Machine-learning estimates, not calculations

I4/mmm In(110) on P42/mnm Ti2N(110) was studied in surrogate r²SCAN+rVV10, where its work of separation (WoS) equals 3.17 J/m2.

CoSi(100)/cubic GeTe(110) was studied in surrogate r²SCAN+rVV10 (remark: this method failed a lab check: work of separation), where its work of separation (WoS) equals 1.58 J/m2.

C2/m Zn2V2O7(110) on Pmn21 Cu2HgSiSe4(010) was studied in surrogate r²SCAN+rVV10, where its work of separation (WoS) equals 0.37 J/m2.

SmRh(100)/SrY$_{2}$O$_{4}$(001) was studied in surrogate r²SCAN+rVV10 (remark: this method failed a lab check: work of separation), where its work of separation (WoS) equals 1.9 J/m2.

ZrMo$_{2}$(111)/Pt$_{3}$Si(11$\bar{1}$) was studied in surrogate r²SCAN+rVV10, where its work of separation (WoS) equals 5.36 J/m2.

AlInP$_{2}$(100) [zincblende (110)]/Li$_{3}$N(10$\bar{1}$0) was studied in surrogate r²SCAN+rVV10, where its work of separation (WoS) equals 1.51 J/m2.

SrCl2(111) on Ag2BaSnSe4(010) was studied in surrogate r²SCAN+rVV10, where its work of separation (WoS) equals 0.22 J/m2.

YZn(100)/MnPt(001) was studied in surrogate r²SCAN+rVV10, where its work of separation (WoS) equals 3.4 J/m2.

CoSi(100)/HfIr$_{3}$(100) was studied in surrogate r²SCAN+rVV10, where its work of separation (WoS) equals 4.74 J/m2.

In(001)/PtO$_{2}$(010) was studied in surrogate r²SCAN+rVV10 (remark: this method failed a lab check: work of separation), where its work of separation (WoS) equals 2.99 J/m2.

Within surrogate r²SCAN+rVV10, Pd(100)/Bi$_{2}$In$_{4}$S$_{9}$(100) (remark: this method failed a lab check: work of separation) is found to have a work of separation (WoS) of 1.59 J/m2.

Within surrogate r²SCAN+rVV10, Ca(001) on TaB(111) (CrB structure) (remark: this method has passed no lab check, and failed one on pairs that react) is found to have an interfacial cleavage energy of 2.18 J/m2.